Estimated by a model fitted to DFT

TiIr3(100) [Pm-3m] on a RuS2(100) [Pa-3] substrate by ML-r2SCAN+rVV10 (remark: this method failed a lab check: work of separation) => work of separation W_sep 3.49 J/m2
Cd(0001) in contact with ZnF2(100) by ML-r2SCAN+rVV10 (remark: this method has passed no lab check, and failed one on pairs that react) => work of separation W_sep 0.41 J/m2
Pd(110) [Fm-3m] on a V3B4(110) [Immm] substrate by ML-r2SCAN+rVV10 => work of separation W_sep 4.2 J/m2
NaI(100) [Fm-3m] on a SnSb2Te4(0001) [R-3m] substrate by ML-r2SCAN+rVV10 => work of separation W_sep 0.19 J/m2